* (11-20)-oriented BaSrPt surface (P3m1, #156): ML-r2SCAN adsorption energy of O by r2SCAN -1.92 eV